Machine-learning estimates, not calculations

Crystal  Theory  Remark  Work of separation [J/m²]
Mo3Ga (110)/Ta2Se (001)  ML-predicted r2SCAN+rVV10  -  1.72
Fe (100)/CuAl2 (101)  ML-predicted r2SCAN+rVV10  -  3.67
P63/mmc Sm(0001) on Fm-3m KCl(110)  ML-predicted r2SCAN+rVV10  this method failed a lab check: work of separation  0.42
Ru (10-10)/LiCl (100)  ML-predicted r2SCAN+rVV10  this method failed a lab check: work of separation  0.68
Ti (0001) coating on B-terminated aluminium diboride-type TiB2 (0001)  ML-predicted r2SCAN+rVV10  this method has passed no lab check, and failed one on pairs that react  8.33
Al (111)/CaCl2 (110)  ML-predicted r2SCAN+rVV10  this method failed a lab check: work of separation  0.24
LuRh2 (111)/YCu5 (0001)  ML-predicted r2SCAN+rVV10  -  4.43
Na (100)/Y2C3 (100)  ML-predicted r2SCAN+rVV10  -  0.8